Learned estimates of DFT results for possibly hypothetical materials (not calculations):

amorphous Mg<sub>0.7</sub>Si<sub>0.25</sub>Y<sub>0.05</sub>O<sub>1.275</sub> | an ML model of a learned potential | volumetric mass density: 3.01 g/cm^3